Estimates, from a fitted model

# ML-estimated fundamental band gap [eV]; ML-estimated coefficient of thermal conductivity [W/(m K)]; ML-estimated Young's modulus [GPa]; ML-estimated shear modulus [GPa]; ML-estimated formation enthalpy [eV/at.]
RbAs(PS3)2 is 2.8 1.05 22.2 9 -0.57
BaY0.99Lu0.01AgTe3 (space group Cmcm) is 1.5 0.86 51 20 -1.42
BiScS3 is 1.2 1.11 61 24 -1.22
Cd3PF3 is 2.4 1.57 65 24 -1.66
Zn0.89Cd0.11O is 2.9 12.0 107 40 -1.74
Rb3BSe3 is 2.9 0.76 15.9 6.2 -1.07
Mg6Mn3V2Te4O24 is 2.5 2.26 134 52 -2.22
Na0.99Ag0.01InTe2 is 1.6 0.76 29.3 12 -0.68
Zn0.63Mg0.37Ga2O4 is 4.7 7.9 216 80 -2.31
Ga1.74Sb0.26Te0.3 is 0.77 10.3 63 25 -0.16
Cr0.024In0.016Ga0.04Sn0.95Te is 0.27 1.32 53 19 -0.29
Cs0.75Rb0.25F is 9.6 0.69 28.9 11 -2.87
Cd0.8In2.1Na0.005Ag0.095Te4 is 1.0 1.05 35.4 14 -0.42
Nd2KTe4Cu is 1.1 1.08 46.6 18 -1.35
Co1.95Zn0.05SiO4 is 3.8 3.62 161 62 -2.10
Cs0.04Li1.96FeBr4 is 3.1 0.93 25.6 10 -1.39
NaGa0.96Sn0.04S3 is 2.7 1.46 30.2 11 -0.90
NaCu2TeSe6 is 1.2 0.70 36.2 14 -0.29
MgZn2BeSe4 is 3.5 3.42 75 29 -1.02
Eu10S14O is 1.7 1.53 80 31 -2.26
NiC2S2N1.99O0.01 is 2.5 5.5 39.3 16 0.13
Na0.8Mg1.02Cu1.26Sn0.41Ge0.57Se4 is 1.7 0.82 44.1 17 -0.78
Mg0.99Zn0.01F2 is 12.1 19.2 136 55 -3.89
Eu3Bi3W7S29 is 1.5 1.25 47.1 19 -0.76